ML estimates for possibly hypothetical materials (not simulated directly):

Compound & Symmetry & Functional & Energy offset ΔE to the next same-spin valence band [eV] \\
\hline
LiAgPuI6 & P-31c & ML-r²SCAN+rVV10 & 0.00 \\
Na$_2$RuBr$_6$ & C2/m, monoclinic & ML-r²SCAN+U+rVV10 & 0.31 \\
Ag2NiFeF7 & C2/c & ML-r²SCAN+U & 0.00 \\
KNaFe2Br8 & C2/m & ML-r²SCAN+U+rVV10 & 0.01 \\
Na3LuPu3Fe2O18 & P312 & ML-r2SCAN & 0.06 \\
Ca$_3$SrEu$_2$BiSb$_2$ & Amm2, orthorhombic & ML-r²SCAN+rVV10 & 0.00 \\
Rb$_4$Ce$_2$Sc$_4$Te$_3$Se$_9$ & P4/n, tetragonal & ML-r²SCAN+rVV10 & 0.02 \\
Rb$_2$PaNpO$_6$ & Fm-3m, cubic & ML-r2SCAN & 0.58 \\
KFeIO$_6$ & P312, trigonal & ML-r2SCAN & 0.56 \\
Gd2Si2O7 & P1 & ML-r2SCAN & 0.03 \\
Ba2UTcAgBr12 & P1 & ML-r²SCAN+U+rVV10 & 0.04 \\
Hg$_3$OsO$_4$(OH)$_2$ & P2$_1$/m, monoclinic & ML-r2SCAN & 0.04 \\
SbIn2CrO6 & R3 & ML-r²SCAN+U & 0.17 \\
RbMgMoBr$_6$ & Cc, monoclinic & ML-r²SCAN+U+rVV10 & 0.01 \\
CuMgCr$_2$O$_8$ & C2/m, monoclinic & ML-r²SCAN+U & 0.53 \\
Sr3V4(PO4)6 & P21 & ML-r²SCAN+U & 0.00 \\